# Estimates from a network trained on simulations for possibly hypothetical materials

With ML-HSE06, we obtain for a Zr dopant on a Sc site in barium scandium telluride BaSc$_{2}$Te$_{4}$ in Pnma (remark: further charges may be stable) a (0/-) charge transition level above the VBM of 1.24 eV.

With ML-r²SCAN+rVV10 with HSE06 band edges, we obtain for a Mg dopant on a Se site in GeSe in Pnma (remark: further charges may be stable) a (0/-) charge transition level above the VBM of 0.78 eV.

With ML-r²SCAN with HSE06 band edges, we obtain for a P dopant on an O site in strontium calcium oxide Sr$_{4}$CaO$_{5}$ in I4/m (remark: further charges may be stable) a (0/-) charge transition level above the VBM of 2.77 eV.

With ML-r²SCAN+rVV10 with HSE06 band edges, we obtain for a Li dopant on a Hg site in magnesium mercury tin arsenide MgHgSn$_{2}$As$_{4}$ in I$\bar{4}$ (remark: further charges may be stable) a (0/-) charge transition level above the VBM of 0.01 eV.

With ML-HSE06, we obtain for Zr on Sc's site in AgHg2ScS4 in I-42m (remark: further charges may be stable) a (0/-) charge transition level above the VBM of 1.80 eV.

With ML-r²SCAN with HSE06 band edges, we obtain for C on N's site in SrWON2 in P1 (remark: further charges may be stable) a (0/-) charge transition level above the VBM of 0.65 eV.

Calculations on a N dopant on a S site in copper cadmium tin sulfide Cu$_{2}$CdSnS$_{4}$ in I$\bar{4}$2m with ML-DD-RSH-CAM (remark: further charges may be stable) yield a (0/-) charge transition level above the VBM of 1.23 eV.

With ML-r²SCAN with HSE06 band edges, we obtain for Sm on Se's site in SmAgSe2 in P-421m (remark: further charges may be stable; 4f levels left out) a (0/-) charge transition level above the VBM of 1.65 eV.

Calculations on a missing O atom in Zr$_{3}$SiO$_{8}$ in I$\bar{4}$2m with ML-HSE06 (remark: further charges may be stable) yield a (0/-) charge transition level above the VBM of 5.12 eV.

Calculations on a missing Bi atom in BiAsSe$_{3}$ in P2$_{1}$/c with ML-HSE06 (remark: further charges may be stable) yield a (0/-) charge transition level above the VBM of 0.47 eV.

With ML-HSE06, we obtain for Ti on Al's site in BaGaAlTe4 in P-1 (remark: further charges may be stable) a (0/-) charge transition level above the VBM of 1.44 eV.

With ML-HSE06, we obtain for an As dopant on a Se site in indium selenide InSe in R3m (remark: further charges may be stable) a (0/-) charge transition level above the VBM of 0.10 eV.

With ML-r²SCAN with HSE06 band edges, we obtain for a P antisite on the Zn site in zinc tin phosphide ZnSnP$_{2}$ in I$\bar{4}$2d (remark: further charges may be stable) a (0/-) charge transition level above the VBM of 1.36 eV.

With ML-r²SCAN with HSE06 band edges, we obtain for a N dopant on an O site in ZnCaSi$_{2}$O$_{6}$ in C2/c (remark: further charges may be stable) a (0/-) charge transition level above the VBM of 1.94 eV.

Calculations on a vanadium dopant on a Nb site in strontium niobium oxide Sr$_{4}$Nb$_{2}$O$_{9}$ in P6$_{3}$/m with ML-HSE06 (remark: further charges may be stable) yield a (0/-) charge transition level above the VBM of 3.67 eV.

Calculations on a Li dopant on a Mg site in inverse spinel Ga$_{2}$MgO$_{4}$ in P4$_{1}$22 with ML-r²SCAN with HSE06 band edges (remark: further charges may be stable) yield a (0/-) charge transition level above the VBM of 1.47 eV.

With ML-HSE06, we obtain for K vacancy in K4TiO4 in P-1 (remark: further charges may be stable) a (0/-) charge transition level above the VBM of 0.81 eV.

With ML-HSE06, we obtain for Sc vacancy in CaScS2F in P4/nmm (remark: further charges may be stable) a (0/-) charge transition level above the VBM of 0.62 eV.

With ML-r²SCAN with HSE06 band edges, we obtain for a Ge dopant on a P site in γ-MnP$_{4}$ (remark: further charges may be stable) a (0/-) charge transition level above the VBM of 0.21 eV.

With ML-r²SCAN+rVV10 with HSE06 band edges, we obtain for an Al dopant on a Sn site in SnCd$_{2}$SiAs$_{4}$ in I$\bar{4}$ (remark: further charges may be stable) a (0/-) charge transition level above the VBM of 0.01 eV.

Calculations on Ta vacancy in Ta4Pt5Sn5 in I-4 with ML-HSE06 (remark: further charges may be stable) yield a (0/-) charge transition level above the VBM of 0.61 eV.

With ML-HSE06, we obtain for Ge on P's site in Al5P3Se3 in Pmm2 (remark: further charges may be stable) a (0/-) charge transition level above the VBM of 0.59 eV.

Calculations on a Ge self-interstitial in GeSi$_{2}$Se$_{6}$ in Cmce with ML-DD-RSH-CAM (remark: further charges may be stable) yield a (0/-) charge transition level above the VBM of 2.37 eV.

Calculations on a missing vanadium atom in zinc vanadium oxide Zn$_{2}$V$_{2}$O$_{7}$ in C2/c with ML-r²SCAN with HSE06 band edges (remark: further charges may be stable) yield a (0/-) charge transition level above the VBM of 2.06 eV.

With ML-HSE06, we obtain for a C dopant on a P site in strontium calcium phosphide SrCaP$_{2}$ in P$\bar{6}$2m (remark: further charges may be stable) a (0/-) charge transition level above the VBM of 1.01 eV.

With ML-HSE06, we obtain for a H interstitial defect in lithium tantalum niobium oxide Li$_{4}$TaNb$_{3}$O$_{12}$ in R3 (remark: further charges may be stable) a (0/-) charge transition level above the VBM of 4.64 eV.

With ML-r²SCAN+rVV10 with HSE06 band edges, we obtain for a Ga dopant on a Ge site in GeSeS in P2$_{1}$/c (remark: further charges may be stable) a (0/-) charge transition level above the VBM of 0.71 eV.

With ML-HSE06, we obtain for an Al dopant on a Sn site in chalcopyrite SnZnSb$_{2}$ (remark: further charges may be stable) a (0/-) charge transition level above the VBM of 0.02 eV.

Calculations on a missing Se atom in Sn$_{3}$Sr$_{2}$K$_{2}$Te$_{3}$Se$_{6}$ in I$\bar{4}$2d with ML-DD-RSH-CAM (remark: further charges may be stable) yield a (0/-) charge transition level above the VBM of 2.17 eV.

With ML-r²SCAN with HSE06 band edges, we obtain for Mg on La's site in La2MoO6 in P212121 (remark: further charges may be stable) a (0/-) charge transition level above the VBM of 1.23 eV.

With ML-r²SCAN with HSE06 band edges, we obtain for a Cu antisite on the Ge site in Cu$_{2}$GeTe$_{3}$ in Cc (remark: further charges may be stable) a (0/-) charge transition level above the VBM of 0.00 eV.

With ML-HSE06, we obtain for O on F's site in GaIF6 in P21 (remark: further charges may be stable) a (0/-) charge transition level above the VBM of 2.27 eV.